ML-r2SCAN+rVV10 gives BaCaZn (P212121) an interband ε2 (2 eV) of 8.6. ML-r2SCAN shifted to the HSE06 gap gives Ca3Ga2HfO8 (P-3m1) a refractive index at 589 nm (across c) of 1.84.